Machine-learning estimates, not calculations

compound	method	remark	result
cubic MnSe(100)/hexagonal SrIn2P2(10-10) junction	ML-r²SCAN+rVV10	-	work of separation per unit area 0.52 J/m²
rhombohedral NaInS2(10-14)/cubic BaO(100) junction	ML-r²SCAN+rVV10	-	work of separation per unit area 0.86 J/m²
Ta(110)/SiC(11−20) (4H type) interface	ML-r²SCAN+rVV10	this method failed its lab check	interface separation energy 4.25 J/m²
cubic Ir(111)/rhombohedral ZrCl2(0001) junction	ML-r²SCAN+rVV10	this method failed a lab check: work of separation	work of separation per unit area 0.4 J/m²
perovskite GdScO3(100)/cubic Cu3TaSe4(110) junction	ML-r²SCAN+rVV10	-	work of separation per unit area 0.92 J/m²
Pd(111)/Sn-terminated orthorhombic perovskite-type CaSnO3(010) interface	ML-r²SCAN+rVV10	this method failed a lab check: a work of adhesion's change between two substrates	interface separation energy 1.92 J/m²
cubic ThN(110)/orthorhombic YAlO3(100) junction	ML-r²SCAN+rVV10	this method failed a lab check: work of separation	work of separation per unit area 2.32 J/m²
tetragonal SnO(001)/orthorhombic SrH2(100) junction	ML-r²SCAN+rVV10	-	work of separation per unit area 0.42 J/m²
Cu(111) on ZrC(110) (rock salt structure)	ML-r²SCAN+rVV10	this method has passed no lab check, and failed one on pairs that react	interface separation energy 3.37 J/m²
cubic BaZrO3(110)/tetragonal BaHfN2(001) junction	ML-r²SCAN+rVV10	-	work of separation per unit area 0.61 J/m²
δ-Ni2Si(100)/MAX-phase Ti2GaN(0001) junction	ML-r²SCAN+rVV10	-	work of separation per unit area 4.88 J/m²
Sr(111) on B-ended HfB2(0001) (aluminium diboride structure)	ML-r²SCAN+rVV10	this method has passed no lab check, and failed one on pairs that react	interface separation energy 3.23 J/m²